ML estimates (not simulated directly).

Calculations on a ruthenium substitutional on nickel in AgNiSbS₃ (P2₁2₁2₁) (in the growth that favours it most) with ML-r2SCAN with HSE06 band edges (remark: further charges may be stable) yield a formation energy with Fermi level in mid gap of 1.91 eV.
Calculations on Al₈Zn₆Cr₉Ga₁₂ intermetallic (C2) with ML-DFT-r2SCAN yield a mean linear thermal expansion at 300 K of 17.0 ppm/K.
With ML-r2SCAN+rVV10, we obtain for ZrSnGeSe₄S₃ (Pmn2₁) a formation energy of -0.74 eV/atom.
Calculations on the (221) surface of Mn3Zn5 (Cmmm) with ML-DFT-r2SCAN yield a work function of 4.49 eV.
Calculations on amorphous Be0.7Hf0.3O1.3 on 4H-SiC with ML-r2SCAN with hybrid band edges (remark: a learned potential made the glass; this method failed a lab check) yield an electron barrier of 1.45 eV.
With ML-r2SCAN with HSE06 band edges, we obtain for the Zr₃Co/GaN (0001) interface (remark: this method failed a lab check) an electron barrier of 0.66 eV.
With ML-r2SCAN with HSE06 band edges, we obtain for the ScNi₂Ga/3C-SiC (100) interface (remark: this method failed a lab check) an electron barrier of 0.42 eV.
With ML-r2SCAN+rVV10 with HSE06 band edges, we obtain for GaSb (110) on Ca₂ZnN₂ (110) a valence offset (film less substrate) of 1.23 eV.
Calculations on ordered AlSb₀.₈P₀.₂ (Pna2₁) with ML-r2SCAN+rVV10 yield a mean electron effective mass of 0.39 m_e.
Calculations on the PtSi/GaN (0001̄) interface with ML-r2SCAN with HSE06 band edges (remark: this method failed a lab check) yield an electron barrier of 0.70 eV.
Calculations on mercury hopping between interstitial positions in CdHgW₄Se₄S₄ (R3̄m) (ion charge: 1, path: the easiest) with ML-HSE06 on a learned potential's paths yield a migration barrier of 0.42 eV.
With ML-r2SCAN+U+rVV10, we obtain for chromium fluoride (CrF₃) (Pm) (remark: without LO-TO splitting) a highest zone-center phonon frequency of 650 cm-1.
With ML-DFT-r2SCAN, we obtain for Sc₄Mg₃Al intermetallic (Pmmn) a phonon-limited resistivity at 300 K of 48 μΩ cm.
With ML-r2SCAN+rVV10, we obtain for magnesium mercury zinc selenide (Mg₂HgZnSe₄) (I4̄2m) a mean lattice thermal conductivity with one isotope of each element at 300 K by the Boltzmann equation in r2SCAN of 2.54 W/(m K).
With ML-r2SCAN+rVV10 with HSE06 band edges, we obtain for ZrS₂ (0001) on NiWO₄ (010) a valence offset (film less substrate) of 0.41 eV.
Calculations on BaCaMg2O2Se2 (Pm) with ML-DFT-r2SCAN yield a hole mass of 1.14 m_e.